According to ML-DFT-r2SCAN, sodium in aluminum at 550 K has a free energy of segregation to grain boundaries of -0.81 eV.
At the ML-DFT-r2SCAN level, hydrogen in copper at 750 K shows a free energy of segregation to grain boundaries of -0.20 eV.